Machine-learning estimates, not calculations

Compound & Functional & Remark & W$_{sep}$ [J/m^2] \\
\hline
hexagonal PtSn (10-10)/tetragonal SnO (001) & ML-predicted r2SCAN+rVV10 & this method failed a lab check: work of separation & 0.44 \\
fcc Pt (110)/cubic Pd$_{3}$Sn (111) & ML-predicted r2SCAN+rVV10 & - & 3.3 \\